Neural-network predictions for known or invented materials (not first-principles results)

In0.0625Ga0.9375As/In0.875Ga0.125P on GaAs(110) was studied in ML-HSE06 + SOC (remark: this method failed a lab check), where its valence band offset of the first layer with respect to the second layer equals 0.31 eV.
Ba (110)/CuAlO₂ (01−12) (delafossite structure) was studied in ML-r2SCAN+rVV10 with HSE06 band edges, where its n-type SBH equals 0.90 eV.